Approximate values from a learned model for materials that may not exist (not calculations)

When the (011) monoclinic Zn2P2Se6 surface [#14] (from the bulk band edges) is calculated with ML-r2SCAN+rVV10, the E_vac − E_VBM is 5.9 eV.